Predictions of a model fitted to DFT.

monoclinic Ca<sub>3</sub>Gd<sub>2</sub>Au<sub>4</sub> (P2<sub>1</sub>/c) was studied in ML-r2SCAN, where its product of resistivity and electron mean free path along the most favourable axis equals 27.2 ×10⁻¹⁶ Ω m².